# Predictions of a model fitted to DFT for materials that may not exist (not first-principles results)

crystal; space group; method; ρ(300 K) [μΩ cm]
trigonal PtAs2 (platinum arsenide); P-3m1; ML-PBEsol + SOC; 23.4